# A fitted model's guesses for materials that may not exist (not simulated directly)

ML-r²SCAN+rVV10 run on Cs6Po2Se in Immm finished: electron band mass = 0.32 m_e
ML-r²SCAN+rVV10 run on Mg2TeS in P63/mmc finished: electron band mass = 0.33 m_e
ML-r²SCAN, without spin-orbit coupling, over all directions run on KHS2O7 in P21/c finished: electron band mass = 0.61 m_e
ML-r²SCAN+rVV10 run on Ca2TeCl2 in I4/mmm finished: electron band mass = 0.82 m_e
ML-r2SCAN run on Cu3TaO4 in P2 finished: electron band mass = 0.97 m_e
ML-r2SCAN run on AgGaMo2O8 in P1 finished: electron band mass = 3.6 m_e
ML-r²SCAN+U run on CsY2O6 in Imma finished: electron band mass = 4.0 m_e
ML-r²SCAN+U run on Cu3Co2WO9 in C2/m finished: electron band mass = 3.2 m_e
ML-r2SCAN run on LiMgTiSbO6 in R3 finished: electron band mass = 2.30 m_e
ML-r²SCAN+rVV10 run on C18H16FNO in P21 finished: electron band mass = 6.5 m_e
ML-r²SCAN+rVV10 run on N24H12Br2O6 in P-1 finished: electron band mass = 14.7 m_e
ML-r2SCAN run on Al2H3F3 in R32 finished: electron band mass = 0.66 m_e
ML-r²SCAN+rVV10 run on Ba3GaSe4Cl in Pnma finished: electron band mass = 0.72 m_e
ML-r²SCAN+rVV10 run on Si11H18F3TeO3 in P21/m finished: electron band mass = 2.46 m_e
ML-r2SCAN run on NdDyTm6O12 in P63 finished: electron band mass = 0.57 m_e
ML-r2SCAN run on Rb2ZrSeO6 in Fm-3m finished: electron band mass = 0.38 m_e
ML-r²SCAN+U run on SrCaCoF7 in Pnma finished: electron band mass = 48 m_e
ML-r2SCAN run on Na3AgZr2S6 in C2/m finished: electron band mass = 1.04 m_e
ML-r²SCAN+rVV10 run on CsPu7Pa7Cl37 in Fdd2 finished: electron band mass = 19.2 m_e
ML-r²SCAN+U run on AlIn2Cu2Ni2BO10 in P-1 finished: electron band mass = 8.0 m_e
ML-r²SCAN+rVV10 run on Si20H23N3O7 in P1 finished: electron band mass = 3.5 m_e
ML-r²SCAN+rVV10 run on C18H10MnP4 in P-1 finished: electron band mass = 4.6 m_e
ML-r2SCAN run on Ca2La2MgZr3O12 in P1 finished: electron band mass = 1.72 m_e
ML-r²SCAN+rVV10 run on ordered CsPbBr1.5Cl1.5 in C2/c finished: electron band mass = 0.43 m_e